Estimates, from a fitted model

# ML-estimated φ [eV]; ML-estimated thermal expansion coefficient α [ppm/°C]; ML-estimated thermal conductivity [W/(m K)]; ML-estimated bulk modulus [GPa]; ML-estimated average atomic volume [Å³]
Fe0.8Ga0.2 (Fm-3m) 4.30 12 27 143 12.3
Pb5Sr3 3.28 22 9 32.4 33
PrAl8Si1.36Au3.64 (P4/mmm) 4.28 12 23 105 18.0
Pt4SeS3 5.50 5.8 10 127 18.8
ZnCs2Se2 3.45 26 0.72 18.6 36
Ru13Si4 4.86 9 17 278 13.2
Ca6ScN5 2.49 13 3.2 83 17.2
IO 5.37 35 2.2 14.6 24